Machine-learning estimates, not calculations

Crystal, Symmetry, Case, Theory, Remark, Result
rutile GeO2, P4_2/mnm, boron at the germanium position adjacent to magnesium at the germanium position, estimated hybrid DFT (HSE06), -, binding energy (positive if they attract) (B_Ge(-1) + Mg_Ge(0) → B_Ge–Mg_Ge(-1)) 1.01 eV
zinc-blende ZnS, -, fluorine interstitial adjacent to the nickel interstitial, ML-predicted hybrid DFT (HSE06), shallow levels aren't counted, transition level below conduction band (0/-1) 1.45 eV
cubic diamond (C), -, substitutional beryllium adjacent to the beryllium interstitial, surrogate hybrid DFT (HSE06), -, binding energy (positive if they attract) (Be_C(0) + Be_i(+1) → Be_C–Be_i(+1)) 3.06 eV
ferroelectric orthorhombic HfO2, -, nitrogen at the oxygen position adjacent to sodium at the hafnium position, estimated hybrid DFT (HSE06), -, binding energy (positive if they attract) (N_O(+5) + Na_Hf(-1) → N_O–Na_Hf(+4)) 3.79 eV
alpha-quartz SiO2, -, niobium at the silicon position adjacent to the beryllium interstitial, estimated hybrid DFT (HSE06), -, binding energy (positive if they attract) (Fermi level at the conduction band's bottom) 1 eV
LaAlO3, R-3c, "N migration by the interstitial mechanism, rhombohedral, charge +5", ML-predicted hybrid DFT (HSE06), -, migration barrier 2.34 eV
HfZrO4, Pc, "lanthanum at the hafnium position adjacent to the fluorine interstitial, an ordered alloy", estimated hybrid DFT (HSE06), shallow levels aren't counted, transition level above valence band (0/-2) 1.5 eV
h-BN, -, aluminum at the boron position adjacent to the nickel interstitial, ML-predicted hybrid DFT (HSE06), -, binding energy (positive if they attract) (between neutral defects) 0.9 eV